Estimates, from a fitted model

Columns: ML-estimated highest zone-centre phonon frequency [cm^-1]; ML-estimated formation enthalpy [eV atom⁻¹]; ML-estimated thermal conductivity [W m⁻¹ K⁻¹]; ML-estimated bulk modulus [GPa]; ML-estimated volume per atom [Å^3]
Fe1.84Al0.16O3 (iron aluminum oxide), 707 -1.8 8.1 205 10.2
VAsO4, 954 -1.9 3.31 59 12.0
CrFeN (chromium iron nitride), 610 -0.37 11.1 225 9.5
Ag2TiBr6 (silver titanium bromide), 278 -1.0 0.428 18.2 28
HCl0.2I0.8 [Fm-3m], 1938 -0.17 1.16 6.6 27
MnNi2Sb2Te6, 219 -0.26 1.98 40.5 25
Pb2BaTeO6, 702 -1.7 1.19 87 15.9
SiHO2, 2515 -2.2 6.3 21.8 12.4